# Approximate values from a learned model (not simulated directly)

With ML-r2SCAN, we obtain for CsGe2Se3 (P-3m1) a heat of formation of -0.60 eV/atom.
Calculations on Nb4TiZr4Si7O28 (P21) with ML-r2SCAN+U yield a bulk modulus of 162 GPa.
With ML-r2SCAN, we obtain for a largely disordered Sc3Ir gate electrode on a-ZrO2, with 2 interfacial O atoms per nm² (remark: a learned potential made the glass; this method failed a lab check) an effective workfunction Φ_eff of 3.48 eV.
Calculations on VPd2 deposited on gallium nitride (10-10) with ML-r2SCAN yield an interface energy per unit area of 1.41 J m-2.
With ML-r2SCAN+rVV10, we obtain for MgO–Ta2O5 glass (98 mol% MgO, 2 mol% Ta2O5) (remark: a learned potential made the glass) a formation energy per atom of -2.85 eV/atom.
Calculations on a neutral O vacancy in Ni2SiO4 (Fd-3m) (O-rich) with ML-r2SCAN+U yield a ΔEf of 5.92 eV.
With ML-r2SCAN, we obtain for amorphous Si52Hf48 oxynitride with 46% N (remark: a learned potential made the glass) a static relative permittivity of 13.4.
Calculations on CdHg4Cs6 (P63mc) with ML-r2SCAN+rVV10 yield a G of 4.02 GPa.
With an ML model of the study of a defect (r2SCAN, against HSE06's band edges), we obtain for a N-for-O substitution in Ca2SiO4 (Pnma) (remark: further charges may be stable) a defect formation energy for a midgap Fermi level, minimized over the allowed atomic chemical potentials of 1.97 eV.
Calculations on CuZn on Si(110) with ML-r2SCAN yield an interface energy per unit area of 1.02 J m-2.
Calculations on calcium hydride (001) [Pnma] covered by nickel monoaluminide (110) [Pm-3m], coincidence cell 3 with ML-r2SCAN+rVV10 with HSE06 band edges (remark: this method failed a lab check) yield an electron Schottky barrier of 1.34 eV.
Calculations on Fm-3m SrF2(110) on F-43m AlSb(110) with ML-r2SCAN+rVV10 with HSE06 band edges yield a valence-band edge of the film above that of the substrate of -6.20 eV.